Rough figures, taken from calculations and perturbed at random

Calculations on Y on the Al site paired with a V_O vacancy in sapphire (Al2O3) with approximate HSE06 yield a -1/-2 ionization level above the VBM of 7.93 eV.

With approximate HSE06, we obtain for substitutional F on the O sublattice in ferroelectric orthorhombic HfO2 a +1/-1 charge-state transition energy above the VBM of 5.58 eV.

Calculations on an extra C atom between lattice sites paired with one Sc atom in place of a host Si atom at nearest-neighbour distance in 4H-SiC with approximate HSE06 yield a transition level above valence band (-1/-2) of 2.64 eV.